ML estimates for known or invented materials (not first-principles results):

Task: estimate the ML-r²SCAN result for an amorphous SiO2–HfO2 dielectric stack incorporating a layer of Gd–Li–O with cation fractions of 50% Gd and 50% Li (remark: a learned potential made the glass; this method failed a lab check; the HfO2 is largely crystalline).
Answer: Vth shift -0.70 V

Q: What does ML-r²SCAN give for an amorphous SiO2–HfO2 dielectric stack incorporating a layer of Ca–P–O with cation fractions of 50% Ca and 50% P (remark: a learned potential made the glass; this method failed a lab check; the HfO2 is largely crystalline)?
A: The Vth shift is -0.56 V.

Q: What does ML-r²SCAN give for an amorphous SiO2–HfO2 dielectric stack incorporating a layer of Tb–Ti–O with cation fractions of 50% Tb and 50% Ti (remark: a learned potential made the glass; this method failed a lab check; the HfO2 is largely crystalline)?
A: The Vth shift is -0.21 V.

Task: estimate the ML-r²SCAN result for an amorphous SiO2–HfO2 dielectric stack incorporating a layer of Nd–P–O with cation fractions of 75% Nd and 25% P (remark: a learned potential made the glass; this method failed a lab check; the HfO2 is largely crystalline).
Answer: Vth shift -0.49 V

Task: estimate the ML-r²SCAN result for amorphous SiO2/HfO2 with an oxide layer of 75% Rb and 25% Sc (remark: a learned potential made the glass; this method failed a lab check; the HfO2 is largely crystalline).
Answer: Vth shift -1.67 V

Q: What does ML-r²SCAN give for an amorphous SiO2–HfO2 dielectric stack incorporating a layer of Be–Te–O with cation fractions of 75% Be and 25% Te (remark: a learned potential made the glass; this method failed a lab check; the HfO2 is largely crystalline)?
A: The Vth shift is -0.11 V.

Q: What does ML-r²SCAN give for amorphous SiO2/HfO2 with an oxide layer of 75% Pr and 25% P (remark: a learned potential made the glass; this method failed a lab check; the HfO2 is largely crystalline)?
A: The Vth shift is -0.52 V.

Task: estimate the ML-r²SCAN result for an amorphous SiO2–HfO2 dielectric stack incorporating a layer of Al–La–O with cation fractions of 50% Al and 50% La (remark: a learned potential made the glass; this method failed a lab check; the HfO2 is largely crystalline).
Answer: Vth shift -0.35 V